These calculated values have been blurred a little, so none is exact

Calculations on a Mn$_{Al}$ center in AlN with approximate HSE06 yield a (+2/+1) charge transition level above the VBM of 0.58 eV. Calculations on the O$_{C}$-V$_{C}$ complex in diamond (C) with approximate HSE06 yield a (0/-1) charge transition level above the VBM of 2.8 eV. Calculations on the In$_{Ga}$-N$_{i}$ complex in GaN with approximate HSE06 yield a (+2/+1) charge transition level above the VBM of -0.26 eV. With approximate HSE06, we obtain for the Mg$_{B}$-O$_{N}$ complex in BN (F$\bar{4}$3m) (remark: at or just beyond a band edge in HSE06) a (0/-2) charge transition level above the VBM of 5.86 eV. Calculations on the N$_{O}$-H$_{i}$ complex in o-HfO$_2$ (Pca2$_1$) with approximate HSE06 yield a (0/-2) charge transition level above the VBM of 4.75 eV. Calculations on Cl on C's site next to N on C's site in 4H-SiC (P63mc) with approximate HSE06 yield a (+3/+2) charge transition level above the VBM of 0.92 eV. With approximate HSE06, we obtain for the Al$_{Si}$-C$_{Si}$ complex in beta-Si$_3$N$_4$ (P6$_3$/m) (remark: the host may rearrange around Al_Si–C_Si(+1)) a (+1/0) charge transition level above the VBM of 0.02 eV. Calculations on the N$_{O}$-V$_{Al}$ complex in theta-Al$_2$O$_3$ with approximate HSE06 (remark: N_O–v_Al(-3) may not be converged; N_O–v_Al(-4) may not be converged; N_O–v_Al can rearrange into a lower defect) yield a (-3/-4) charge transition level above the VBM of 4.1 eV.